Machine-learning estimates, not calculations

a film of MAX-phase Ti₂AlN (10-10) on rhombohedral MgCN₂ (01-12) was studied in ML-r2SCAN+rVV10 (remark: this method failed a lab check: work of separation), where its work of separation equals 0.58 J/m².
a film of orthorhombic Ca₂SiO₄ (100) on cubic NaBr (100) was studied in ML-r2SCAN+rVV10, where its work of separation equals 0.59 J/m².